According to ML-HSE06, an Al interstitial (Al_i) in Mg2AlSbN4 in Pmn21 (remark: further charges may be stable) has an ε(0/+) − Ev of 3.03 eV.
According to ML-HSE06, a Rh interstitial (Rh_i) in calcium-ferrite-type CaCo2O4 (remark: further charges may be stable) has an ε(0/+) − Ev of 2.02 eV.
At the ML-r2SCAN+rVV10 with HSE06 band edges level, a Sn dopant on a Ca site (Sn_Ca) in CaZnSe2 in Pna21 (remark: further charges may be stable) shows an ε(0/+) − Ev of 0.97 eV.
According to ML-DD-RSH-CAM, O vacancy in Ba3(BO3)P in P63/mmc (remark: further charges may be stable) has an ε(0/+) − Ev of 1.22 eV.
At the ML-r2SCAN with HSE06 band edges level, a F interstitial (F_i) in potassium hexafluoropalladate(IV) (K2PdF6) in Fm-3m (remark: further charges may be stable) shows an ε(0/+) − Ev of 0.71 eV.
At the ML-r2SCAN with HSE06 band edges level, antisite C on the Mg sublattice (C_Mg) in Ag2Mg(CO3)2 in C2/m (remark: further charges may be stable) shows an ε(0/+) − Ev of 1.86 eV.
At the ML-HSE06 level, Cr on Al's site in LaAlTeO6 in P312 (remark: further charges may be stable) shows an ε(0/+) − Ev of 1.48 eV.
According to ML-r2SCAN+rVV10 with HSE06 band edges, a Sb dopant on a Ge site (Sb_Ge) in Cu2CdGeTe2Se2 in Fmm2 (remark: further charges may be stable) has an ε(0/+) − Ev of 0.46 eV.
At the ML-DD-RSH-CAM level, a Zr dopant on an Y site (Zr_Y) in YAgO2 in P212121 (remark: further charges may be stable) shows an ε(0/+) − Ev of 3.76 eV.
At the ML-HSE06 level, a Ta dopant on a Mg site (Ta_Mg) in magnesium silicon arsenide (MgSiAs2) in I-42d (remark: further charges may be stable) shows an ε(0/+) − Ev of 1.06 eV.
At the ML-HSE06 level, a Ce dopant on a Ga site (Ce_Ga) in gallium(III) nitride (GaN) in P63mc (remark: further charges may be stable) shows an ε(0/+) − Ev of 2.33 eV.
According to ML-HSE06, antisite As on the In sublattice (As_In) in InAl7As8 in Cm (remark: further charges may be stable) has an ε(0/+) − Ev of 1.05 eV.
According to ML-r2SCAN with HSE06 band edges, a Si dopant on an Y site (Si_Y) in Y4MnN5 in P-1 (remark: further charges may be stable) has an ε(0/+) − Ev of 1.29 eV.
According to ML-r2SCAN+rVV10 with HSE06 band edges, a Sb interstitial (Sb_i) in RhSbP in P-1 (remark: further charges may be stable) has an ε(0/+) − Ev of 0.48 eV.
According to ML-r2SCAN+rVV10 with HSE06 band edges, a Si dopant on a S site (Si_S) in zirconium trisulfide (ZrS3) in Cmcm (remark: further charges may be stable) has an ε(0/+) − Ev of 0.97 eV.
At the ML-r2SCAN with HSE06 band edges level, a P dopant on a S site (P_S) in iridium(IV) sulfide (IrS2) in Pnma (remark: further charges may be stable) shows an ε(0/+) − Ev of 0.15 eV.
At the ML-HSE06 level, a Co dopant on a Bi site (Co_Bi) in Bi2Si3O9 in P63/m (remark: further charges may be stable) shows an ε(0/+) − Ev of 0.16 eV.
According to ML-HSE06, interstitial O in Y3ScO6 in Cmc21 (remark: further charges may be stable) has an ε(0/+) − Ev of 0.76 eV.
At the ML-HSE06 level, an Er dopant on a Ti site (Er_Ti) in PbTi2O6 in C2/m (remark: further charges may be stable; 4f levels left out) shows an ε(0/+) − Ev of 0.57 eV.
At the ML-r2SCAN+rVV10 with HSE06 band edges level, the O vacancy (V_O) in Sr4As2O in I4/mmm (remark: further charges may be stable) shows an ε(0/+) − Ev of 1.51 eV.
At the ML-r2SCAN with HSE06 band edges level, a Si dopant on a Ga site (Si_Ga) in InGaP2 in R3m (remark: further charges may be stable) shows an ε(0/+) − Ev of 1.49 eV.
According to ML-r2SCAN with HSE06 band edges, Ir on Mg's site in MgWO4 in P2/c (remark: further charges may be stable) has an ε(0/+) − Ev of 3.20 eV.
At the ML-HSE06 level, interstitial Te in Cd2TeS in R3m (remark: further charges may be stable) shows an ε(0/+) − Ev of 0.21 eV.
According to ML-HSE06, a F dopant on an O site (F_O) in caesium oxalate (Cs2C2O4) in P21/c (remark: further charges may be stable) has an ε(0/+) − Ev of 2.81 eV.
At the ML-HSE06 level, a N dopant on an O site (N_O) in Sr2Zn2O2SeS in P3m1 (remark: further charges may be stable) shows an ε(0/+) − Ev of 0.32 eV.
At the ML-r2SCAN+rVV10 with HSE06 band edges level, Te on P's site in SrCaP2 in P-62m (remark: further charges may be stable) shows an ε(0/+) − Ev of 0.27 eV.
At the ML-HSE06 level, a Sb dopant on a Te site (Sb_Te) in barium tritelluride (BaTe3) in P-421m (remark: further charges may be stable) shows an ε(0/+) − Ev of 0.40 eV.
According to ML-DD-RSH-CAM, an O interstitial (O_i) in PdHf2O6 in P212121 (remark: further charges may be stable) has an ε(0/+) − Ev of 1.53 eV.
At the ML-r2SCAN with HSE06 band edges level, a Sb dopant on an Y site (Sb_Y) in YSc2AsS6 in R-3m (remark: further charges may be stable) shows an ε(0/+) − Ev of 0.64 eV.
According to ML-HSE06, N on S's site in ZrOS in P213 (remark: further charges may be stable) has an ε(0/+) − Ev of 0.92 eV.
According to ML-HSE06, antisite Sb on the Sn sublattice (Sb_Sn) in SiSnSb2 in I-42d (remark: further charges may be stable) has an ε(0/+) − Ev of 0.46 eV.
According to ML-DD-RSH-CAM, the O vacancy (V_O) in GaGd3O6 in R-3 (remark: further charges may be stable) has an ε(0/+) − Ev of 4.71 eV.